Provenance: each value below was estimated by a machine-learned model emulating the named method, and none was calculated or measured. Some random noise has been added.

Method: ML-r2SCAN meta-GGA; property: relaxed separation work; structure: In (101) on zircon-structured HfSiO<sub>4</sub> (101) with 2.3 atoms/nm² of oxygen trapped beneath the film (remark: not checked against measurements); value: about 1.3 J m⁻².
ML-r2SCAN+rVV10 relaxed adhesion energy (work per area to split the interface, minimized over which surface keeps the impurity) for Pt (001) on ZrO<sub>2</sub> (001) (tetragonal zirconia type) with 10.8 sulfur atoms per square nanometre where the two meet (remark: this method failed a lab check: a work of adhesion's change between two substrates): 0.6 J m⁻².
If you need the E$_{bind}$ (neutral pair from neutral constituents, energy released on pairing) for the (Mn$_{\mathrm{i}}$–Hf$_{\mathrm{i}}$) defect complex in zinc-blende gallium monophosphide, ML-HSE06 hybrid DFT gives 1.75 eV.
Based on ML-HSE06 hybrid DFT, the association energy for neutral defects (positive means attraction) for a F–Ca defect pair (F$_{O}$–Ca$_{Si}$) in zircon-type ZrSiO$_4$ is estimated at 6.3 eV.
Using ML-HSE06 hybrid DFT, we find that the neutral-state binding energy for substitutional yttrium on the Mo site in the first coordination shell of an extra ruthenium atom on the monolayer in single-layer MoS<sub>2</sub> is 1.74 eV.
The ML-r2SCAN meta-GGA data give the segregation energy per dopant atom for the Zn_Si substitutional defect where Rh<sub>2</sub>Sb meets Si (110) (remark: an idealized interface) as -1.4 eV.
The entry for the complex formed by Si-site Ru and Nb at an interstitial site in zincblende SiGe (F-43m, #216, long-range-ordered alloy) records the ML-HSE06 hybrid DFT Eb (> 0 is attractive) for neutral defects as 2.2 eV.
Property: best-site segregation energy (interface minus semiconductor interior); system: the lithium interstitial at the buried interface of La<sub>0.6</sub>Sc<sub>0.4</sub>O<sub>1.5</sub>-covered SiGe (100) (remark: an idealized interface; a learned potential made the glass); ML-r2SCAN meta-GGA value: about -1.30 eV.
The pairing energy (positive means attraction) for neutral pair from neutral constituents obtained with ML-HSE06 hybrid DFT for a complex of interstitial palladium and interstitial vanadium in cubic BN (F-43m, #216) is 3.59 eV.
Evaluating the film-substrate work of separation (including relaxation, with the impurity remaining on the surface where it is more stable) for the TiN (001)/BaO-ended cubic perovskite-structured BaTiO<sub>3</sub> (001) interface after the addition of 8.8 atoms/nm² of hydrogen (remark: this method failed a lab check: a work of adhesion's change between two substrates) with ML-r2SCAN+rVV10 gives 0.54 J m⁻².
Result for the TiN (001)/TiO<sub>2</sub> (100) (rutile type) boundary decorated with sulfur at a dose of 9.9e14 cm^-2 (remark: this method failed a lab check: a work of adhesion's change between two substrates), ML-r2SCAN+rVV10 level, interfacial work of separation (both surfaces relaxed, impurity retained by the one that binds it more strongly): 0.37 J m⁻².
